Estimated by a model fitted to DFT

baddeleyite-type hafnia, boron–vacancy defect pair (BHf–VHf) by ML-estimated HSE06 hybrid DFT => binding energy (positive if they attract) (between neutral defects) 1.34 eV
4H-silicon carbide [P6₃mc, hexagonal], aluminum–oxygen defect pair (AlC–OC) by ML-estimated HSE06 hybrid DFT => binding energy (positive if they attract) (Fermi level at the conduction band's bottom) 1.12 eV
α-aluminum oxide, tin–nickel defect pair (Sn_Al–Niᵢ) by surrogate HSE06 hybrid DFT (remark: shallow levels aren't counted) => transition level above valence band (+4/+3) 0.21 eV